formula	space group	method	result
NiRh4As2	R-3m	ML-r²SCAN	log moment slope with log volume 3.03
Tl2Ca(CS3)2	R-3m	ML-r2SCAN+rVV10	estimated least direct gap with spin-orbit coupling 2.43 eV